{"formula": "Au(111) on ThO2(110) (fluorite structure)", "xc": "ML-r2SCAN+rVV10 with HSE06 band edges", "φBn [eV]": 4.31}
{"formula": "rhodium(111) on lithium aluminate (100) (γ-LiAlO2 type)", "xc": "ML-r2SCAN+rVV10 with HSE06 band edges", "φBn [eV]": 2.71}
{"formula": "platinum(001) on hafnium germanate (001) (scheelite type)", "xc": "ML-r2SCAN+rVV10 with HSE06 band edges", "φBn [eV]": 2.46}
{"formula": "vanadium(110) on yttrium orthoaluminate (100) (orthorhombic perovskite type)", "xc": "ML-r2SCAN+rVV10 with HSE06 band edges", "φBn [eV]": 2.53}
{"formula": "Pb(001) on WO3(001) (monoclinic tungsten trioxide structure)", "xc": "ML-r2SCAN+rVV10 with HSE06 band edges", "φBn [eV]": 0.26}
{"formula": "tin(100) on indium oxide (0001) (corundum structure)", "xc": "ML-r2SCAN+rVV10 with HSE06 band edges", "φBn [eV]": -0.49}
{"formula": "sodium(110) on lithium phosphate (110) (lithiophosphate type)", "xc": "ML-r2SCAN+rVV10 with HSE06 band edges", "φBn [eV]": 2.92}
{"formula": "nickel(001) on lithium phosphate (110) (lithiophosphate type)", "xc": "ML-r2SCAN+rVV10 with HSE06 band edges", "φBn [eV]": 4.45}
{"formula": "platinum(001) on yttrium oxide (110) (bixbyite type)", "xc": "ML-r2SCAN+rVV10 with HSE06 band edges", "φBn [eV]": 2.96}
{"formula": "tin(100) on hafnium silicate (100) (zircon type)", "xc": "ML-r2SCAN+rVV10 with HSE06 band edges", "φBn [eV]": 2.50}
{"formula": "nickel monoaluminide (110) on silica(001) (α-cristobalite structure)", "xc": "ML-r2SCAN+rVV10 with HSE06 band edges", "φBn [eV]": 3.21}
{"formula": "rhodium(111) on aluminum nitride (11−20) (wurtzite type)", "xc": "ML-r2SCAN+rVV10 with HSE06 band edges", "φBn [eV]": 3.30}
{"formula": "Au(001) on Nb2O5(111) (B-type pentoxide structure)", "xc": "ML-r2SCAN+rVV10 with HSE06 band edges", "φBn [eV]": 0.85}
{"formula": "silver(001) on silica(110) (rutile structure)", "xc": "ML-r2SCAN+rVV10 with HSE06 band edges", "φBn [eV]": 3.09}
{"formula": "osmium(0001) on Al2SiO5(001) (andalusite type)", "xc": "ML-r2SCAN+rVV10 with HSE06 band edges", "φBn [eV]": 3.91}
{"formula": "copper(001) on indium tantalate (010) (wolframite type)", "xc": "ML-r2SCAN+rVV10 with HSE06 band edges", "φBn [eV]": 1.85}
{"formula": "antimony(0001) on lithium niobate (11−20) (lithium niobate type)", "xc": "ML-r2SCAN+rVV10 with HSE06 band edges", "φBn [eV]": 1.10}
{"formula": "TiAl(101) on Ga2O3(01−12) (corundum structure)", "xc": "ML-r2SCAN+rVV10 with HSE06 band edges", "φBn [eV]": 0.51}
{"formula": "CuZn(110) on lead(II) oxide (001) (litharge type)", "xc": "ML-r2SCAN+rVV10 with HSE06 band edges", "φBn [eV]": 1.03}
{"formula": "cadmium(0001) on lanthanum indate (100) (orthorhombic perovskite type)", "xc": "ML-r2SCAN+rVV10 with HSE06 band edges", "φBn [eV]": 1.29}
{"formula": "palladium(111) on zinc fluoride (100) (rutile type)", "xc": "ML-r2SCAN+rVV10 with HSE06 band edges", "φBn [eV]": 1.93}
{"formula": "titanium aluminide (101) on hafnium silicate (100) (zircon type)", "xc": "ML-r2SCAN+rVV10 with HSE06 band edges", "φBn [eV]": 2.28}
{"formula": "palladium(111) on lithium carbonate (001) (zabuyelite type)", "xc": "ML-r2SCAN+rVV10 with HSE06 band edges", "φBn [eV]": 4.56}
{"formula": "CuZn(110) on AlF3(11−20) (rhombohedral trifluoride structure)", "xc": "ML-r2SCAN+rVV10 with HSE06 band edges", "φBn [eV]": 1.70}